| crystal | symmetry | case | method | remark | result |
|---|---|---|---|---|---|
| SnGaBa2P | #11 | - | ML-r2SCAN+rVV10 | - | compression modulus 31.5 GPa |
| melt-quenched amorphous K0.45Hf0.36La0.19O0.378N0.568 | - | - | ML-r2SCAN+rVV10 | a learned potential made the glass | formation energy -1.93 eV per atom |
| melt-quenched amorphous Si0.81Ta0.19O1.796N0.2 | - | - | ML-r²SCAN | a learned potential made the glass | formation energy -2.68 eV per atom |
| melt-quenched amorphous As14Se86 | - | - | an ML model of a learned potential | - | volumetric mass density 4.13 g/cm^3 |
| stack with a mixed oxide of barium (50%) and lutetium (50%) between amorphous SiO2 and amorphous HfO2 | - | - | ML-r²SCAN | a learned potential made the glass; this method failed a lab check; the HfO2 is largely crystalline | Vt shift -0.869 V |
| Hf3MoC4 | R-3m | (01-15) surface | ML-r²SCAN | - | work function Φ 3.58 eV |
| Pt6Y2P | #166 | - | ML-r²SCAN | - | ΔEf -1.08 eV per atom |
| Ima2 Sr2In2O5(100) on Fm-3m Ba2MgWO6(110) | - | - | ML-r2SCAN+rVV10 with HSE06 band edges | - | ΔEv (Sr2In2O5 relative to Ba2MgWO6) 1.83 eV |
| zinc sulphide | #216 | point defect N(S), growth conditions giving the lowest defect formation energy | ML-r2SCAN with HSE06 band edges | further charges may be stable | midgap formation energy 1.51 eV |
| Zn2HgGeS4 | I-42m | La on Hg's site | ML-r2SCAN with HSE06 band edges | further charges may be stable | trap level Et − Ev (0/1+) 1.72 eV |
| GaAs/AlAs0.4375Sb0.5625 on InP(001) | - | - | ML-HSE06+SOC | this method failed a lab check | ΔEc (AlAs0.4375Sb0.5625 relative to GaAs) 0.65 eV |
| LaPb3 on GaN(10-10) | - | - | ML-r²SCAN | - | specific interfacial energy 0.60 J m-2 |
| BrTcO3 | #9 | - | ML-r²SCAN | - | ε(0) 6.51 |
| interface of PbZrO3 with YAl0.75Sc0.25O3 (substrate: SrTiO3(001)) | - | - | an ML model of a dielectric-dependent hybrid+SOC | this method failed a lab check | ΔEv (PbZrO3 relative to YAl0.75Sc0.25O3) 1.07 eV |
| SnSe monolayer supported on Au(100) | - | - | ML-r2SCAN+rVV10 | - | energy per unit area to separate the interface into unrelaxed slabs 1.02 J m-2 |
| GeSe monolayer supported on ZrSiSe | - | - | ML-r2SCAN+rVV10 | - | energy per unit area to separate the interface into unrelaxed slabs 0.35 J m-2 |